| Formula | Space group | Case | Theory | Defect formation energy [eV] |
|---|---|---|---|---|
| CaCo3O7 | Pnma | neutral point defect V_Ca, μ_Ca at the Ca-rich limit | ML-r²SCAN+U | 9.60 |